Formula & Symmetry & System & Method & Remark & Result \\
\hline
CsBaYWO6 & F-43m & (110) surface & ML-DFT (r2SCAN) & - & adsorption energy of O by r2SCAN 1.56 eV \\
ruthenium aluminide (110) on tungsten carbide-type tantalum nitride (10−10) & - & - & ML-r²SCAN+rVV10 & this method failed a lab check & work of separation 2.85 J/m² \\
interface between Nb2Se and InGaAs2(110) & - & - & ML-DFT (r2SCAN) & - & interface energy 0.43 J/m² \\
magnesium niobate & P42/mnm, tetragonal & (211) slab, from the bulk band edges & ML-hybrid DFT (HSE06) & - & ionization potential 8.20 eV \\
Zn6Sn3SeO14 & P4322 & - & ML-DFT (r2SCAN) & without LO-TO splitting & highest zone-center phonon 703 cm-1 \\
stack of two BiSe2 monolayers & - & - & ML-r²SCAN+rVV10 & this method failed a lab check & work of separation 0.338 J/m² \\
ordered BiSbTe1.5Se1.5 & R3m, rhombohedral & - & ML-GW (G₀W₀@r²SCAN) & - & predicted band gap 0.56 eV \\
tungsten(110) on rutile-type germanium dioxide (100) & - & - & ML-r²SCAN+rVV10 with HSE06 band edges & - & electron barrier 0.27 eV \\
monolayer tin disulfide in contact with rhodium(111) & - & - & ML-r²SCAN+rVV10 with HSE06 band edges & this method failed a lab check & electron barrier 0.43 eV \\
ThMnPo3 & I212121 & - & ML-r²SCAN+rVV10 & - & bulk modulus 40.5 GPa \\
platinum(111) on rutile-type silica(110) & - & - & ML-r²SCAN+rVV10 & this method failed a lab check & work of separation 0.89 J/m² \\
orthorhombic molybdenum trioxide (100) covered by cubic lanthanum aluminate (110) & - & - & ML-r²SCAN+rVV10 with HSE06 band edges & - & valence offset (film less substrate) 2.05 eV \\
YCrS3 & Pnma & - & ML-r²SCAN and HSE06 & - & static dielectric constant 17.6 \\
amorphous Si22S78 & - & - & an ML model of a learned potential & - & density 1.79 g/cm³ \\
tetragonal manganese aluminum (001)/tetragonal thallium tetrafluoroaluminate (001) junction & - & - & ML-r²SCAN+rVV10 & this method failed a lab check & work of separation 0.40 J/m² \\
Cd5SnS6 & P-3m1 & (10-11) surface & ML-r²SCAN+rVV10 & - & ionization potential 5.04 eV \\